Estimates, from a fitted model

# ML-estimated band gap [electron-volts]; ML-estimated formation energy [eV/at.]; ML-estimated total thermal conductivity [W/(m K)]; ML-estimated fusion temperature [K]
Li$_3$Lu$_3$ZnH$_9$Cl$_5$, 4.13 -1.16 1.6 846
Li$_{0.1}$Ag$_{0.9}$F, 2.93 -1.28 0.76 748
LiAl$_{0.1}$Ga$_{0.9}$O$_2$, 5.58 -2.41 10 1742
Al$_{0.5}$Ga$_{0.5}$Sb, 1.20 -0.25 18 1034
Ba$_5$Se$_{3.8}$S$_{0.2}$, 1.85 -2.14 0.9 1741
RbGe$_{0.3}$Sn$_{0.7}$Cl$_3$ (P2$_1$/m, #11), 3.36 -1.55 0.47 554
In$_{1.8}$Cr$_{0.2}$FeS$_4$, 1.25 -0.70 1.8 1371
Ba$_3$Ti$_2$O$_5$F$_4$, 3.60 -3.66 1.9 1455
In$_2$B$_2$Sb$_2$Te$_9$, 0.82 -0.12 0.68 786
Ar$_{0.8}$Ca$_{0.2}$, 6.38 -0.40 13 244
Y$_2$Ir$_2$S$_7$, 1.38 -1.31 5.1 1702
Ca$_3$In$_2$CoC$_3$N$_9$, 2.52 -0.56 3.3 1380
Ca$_4$Ta$_2$O$_9$ (P6$_3$/m, #176), 4.99 -3.35 3.9 2225
La$_{0.6}$Sm$_{2.4}$InGe$_{0.5}$S$_7$, 2.21 -1.78 0.8 1488
Ba$_2$CuWS$_6$, 1.31 -1.36 0.73 1398
K$_6$Cu$_{0.9}$Eu$_{0.1}$W$_2$O$_{10}$, 2.52 -2.12 1.5 1163
GeHf0.5Ti0.5Se3, 0.81 -0.91 1.0 1134
Li$_2$SeMoO$_6$, 4.09 -1.83 1.6 855
CsRb(AsSe4)2, 1.89 -0.50 0.59 707
Ba2.88Be0.12BiNiS6, 1.16 -1.47 0.68 1418
CuHgSeH, 1.49 -0.09 1.1 680
CsSnBr1.09Cl1.91, 2.34 -1.53 0.66 650
RbNaLaPO$_5$, 6.16 -2.96 1.4 1514
Cs$_3$BiS$_3$, 2.43 -1.12 0.48 981
KAlSe$_2$, 3.54 -1.35 1.6 1118
Cs$_2$TaCuSe$_4$, 2.35 -1.10 0.76 1150
KFe2BiSe5, 0.60 -0.57 1.0 990
Cu$_3$TeSe$_3$Cl, 1.27 -0.29 0.8 813
Rb$_2$SrTa$_2$O$_7$, 3.82 -2.99 1.8 1771
RbCeSe$_{1.99}$S$_{0.01}$, 2.34 -2.02 1.4 1635
LiN$_2$Zr, 1.98 -1.42 9 1952
NaDy$_2$Ag$_3$Te$_5$, 1.13 -0.93 0.59 1225